Estimates for ideal, clean interfaces

[ML-predicted r2SCAN+rVV10] InTe(100) (Fm-3m) with a HfN(100) (Fm-3m) overlayer: interfacial work of separation = 1.71 J/m2
[ML-predicted r2SCAN+rVV10] P63/mmc AuSn(0001) on Pm-3m LaPd3(111): interfacial work of separation = 2.28 J/m2
[ML-predicted r2SCAN+rVV10] RbCl(100) (Fm-3m) with an Ag₂GeS₃(110) (Cmc2₁) overlayer: interfacial work of separation = 0.26 J/m2
[ML-predicted r2SCAN+rVV10] Nb₄O₅(100) (P4₂/nmc) with a Cu(111) (Fm-3m) overlayer: interfacial work of separation = 2.8 J/m2
[ML-predicted r2SCAN+rVV10] C2/m Ni3Sn4(100) on P63mc ZnO(11-20) (remark: this method failed a lab check: work of separation): interfacial work of separation = 1.57 J/m2
[ML-predicted r2SCAN+rVV10] Ti₂N(111) (P4₂/mnm) with a SrMg(110) (Pm-3m) overlayer: interfacial work of separation = 1.76 J/m2
[ML-predicted r2SCAN+rVV10] CaMoO₄(101) (I4₁/a) with a CoSn(10-10) (P6/mmm) overlayer (remark: this method failed a lab check: work of separation): interfacial work of separation = 0.94 J/m2
[ML-predicted r2SCAN+rVV10] MgH₂(110) (P4₂/mnm) with a HfPdSn(110) (F-43m) overlayer: interfacial work of separation = 1.63 J/m2